Surrogate-model predictions

Q: What does ML-r2SCAN+rVV10 give for Cmcm ZrSi(001) on R-3m BaTiF6(01-12) (remark: this method failed a lab check: work of separation)?
A: The interface separation energy is 0.99 J m⁻².

Q: What does ML-r2SCAN+rVV10 give for TiAlN2(001) [rock salt (100)] with a NiSb2(101) overlayer?
A: The interface separation energy is 1.53 J m⁻².